Estimates from a network trained on simulations

H at an interstitial site in Ir3Ta2MgSb3 (Cc) (in the growth that favours it most) was studied in ML-r²SCAN with HSE06 band edges (remark: further charges may be stable), where its defect formation energy ΔHD,q (q = +1, EF = EV) equals 0.76 eV.
Ce incorporated on the Sc sublattice in scandium(III) selenide (Fddd) (in the growth that favours it most) was studied in ML-r²SCAN with HSE06 band edges (remark: further charges may be stable), where its defect formation energy ΔHD,q (q = +1, EF = EV) equals 0.22 eV.
Interstitial H in Bi2Mo3O12 (P21/c) (in the growth that favours it most) was studied in ML-r²SCAN with HSE06 band edges (remark: further charges may be stable), where its defect formation energy ΔHD,q (q = +1, EF = EV) equals -1.96 eV.
Within ML-r²SCAN+rVV10 with HSE06 band edges, interstitial H in BiGeO3 (R-3) (in the growth that favours it most) (remark: further charges may be stable) is found to have a defect formation energy ΔHD,q (q = +1, EF = EV) of -0.28 eV.
Within ML-r²SCAN+rVV10 with HSE06 band edges, N on Te's site in Zn3BeTe4 (I-42m) (in the growth that favours it most) (remark: further charges may be stable) is found to have a defect formation energy ΔHD,q (q = +1, EF = EV) of 4.48 eV.
Within ML-r²SCAN+rVV10 with HSE06 band edges, the Sb vacancy in Se6Sb2AsP (P2_1/c) (in the growth that favours it most) (remark: further charges may be stable) is found to have a defect formation energy ΔHD,q (q = +1, EF = EV) of 0.50 eV.
Interstitial H in BiCuPtS3 (P212121) (in the growth that favours it most) was studied in ML-r²SCAN with HSE06 band edges (remark: further charges may be stable), where its defect formation energy ΔHD,q (q = +1, EF = EV) equals 0.52 eV.
An O self-interstitial in Bi5La3O12 (C2/m) (in the growth that favours it most) was studied in ML-r²SCAN with HSE06 band edges (remark: further charges may be stable), where its defect formation energy ΔHD,q (q = +1, EF = EV) equals 0.67 eV.
Within ML-r²SCAN with HSE06 band edges, Ag on Ca's site in CaPdP2O7 (Imma) (in the growth that favours it most) (remark: further charges may be stable) is found to have a defect formation energy ΔHD,q (q = +1, EF = EV) of 0.98 eV.
Within ML-r²SCAN with HSE06 band edges, N on O's site in HfO2 (Pnma) (in the growth that favours it most) (remark: further charges may be stable) is found to have a defect formation energy ΔHD,q (q = +1, EF = EV) of 0.66 eV.
Within ML-r²SCAN with HSE06 band edges, a Ba antisite on the Ni site in Ba5NiB2WN8 (P2_1) (in the growth that favours it most) (remark: further charges may be stable) is found to have a defect formation energy ΔHD,q (q = +1, EF = EV) of 1.86 eV.
Within ML-r²SCAN+rVV10 with HSE06 band edges, Mg incorporated on the Cu sublattice in CdCu2SiTe4 (I-42m) (in the growth that favours it most) (remark: further charges may be stable) is found to have a defect formation energy ΔHD,q (q = +1, EF = EV) of 0.20 eV.
A Se self-interstitial in strontium selenide (Fm-3m) (in the growth that favours it most) was studied in ML-r²SCAN+rVV10 with HSE06 band edges (remark: further charges may be stable), where its defect formation energy ΔHD,q (q = +1, EF = EV) equals 1.48 eV.
Within ML-r²SCAN with HSE06 band edges, a Cu self-interstitial in C6H10CuN8O6 (P-1) (in the growth that favours it most) (remark: further charges may be stable) is found to have a defect formation energy ΔHD,q (q = +1, EF = EV) of -0.26 eV.
Li incorporated on the Zn sublattice in BeZn2Se3 (Cmc2_1) (in the growth that favours it most) was studied in ML-r²SCAN+rVV10 with HSE06 band edges (remark: further charges may be stable), where its defect formation energy ΔHD,q (q = +1, EF = EV) equals 1.54 eV.
The La vacancy in lanthanum chloromolybdate (P-1) (in the growth that favours it most) was studied in ML-r²SCAN with HSE06 band edges (remark: further charges may be stable), where its defect formation energy ΔHD,q (q = +1, EF = EV) equals 4.57 eV.
Within ML-r²SCAN+rVV10 with HSE06 band edges, As incorporated on the Se sublattice in CuCeBaSeS2 (Cmcm) (in the growth that favours it most) (remark: further charges may be stable) is found to have a defect formation energy ΔHD,q (q = +1, EF = EV) of 0.86 eV.
Within ML-r²SCAN with HSE06 band edges, Fe on Sc's site in ScAuSn (F-43m) (in the growth that favours it most) (remark: further charges may be stable) is found to have a defect formation energy ΔHD,q (q = +1, EF = EV) of 1.97 eV.
Cd vacancy in Cd3ZnS4 (I-42m) (in the growth that favours it most) was studied in ML-r²SCAN+rVV10 with HSE06 band edges (remark: further charges may be stable), where its defect formation energy ΔHD,q (q = +1, EF = EV) equals 2.08 eV.
Within ML-r²SCAN with HSE06 band edges, F incorporated on the O sublattice in Al2Ge2O7 (C2/c) (in the growth that favours it most) (remark: further charges may be stable) is found to have a defect formation energy ΔHD,q (q = +1, EF = EV) of -2.19 eV.
Within ML-r²SCAN+rVV10 with HSE06 band edges, Si incorporated on the K sublattice in K4SbAs3 (Pmc2_1) (in the growth that favours it most) (remark: further charges may be stable) is found to have a defect formation energy ΔHD,q (q = +1, EF = EV) of 1.21 eV.
Ce incorporated on the Cd sublattice in CdAg2GeTe3Se (Cm) (in the growth that favours it most) was studied in ML-r²SCAN+rVV10 with HSE06 band edges (remark: further charges may be stable), where its defect formation energy ΔHD,q (q = +1, EF = EV) equals 1.34 eV.
S incorporated on the As sublattice in In4As3P (P-43m) (in the growth that favours it most) was studied in ML-r²SCAN+rVV10 with HSE06 band edges (remark: further charges may be stable), where its defect formation energy ΔHD,q (q = +1, EF = EV) equals -0.43 eV.
C incorporated on the O sublattice in SnGeO4 (I4_1md) (in the growth that favours it most) was studied in ML-r²SCAN with HSE06 band edges (remark: further charges may be stable), where its defect formation energy ΔHD,q (q = +1, EF = EV) equals 2.61 eV.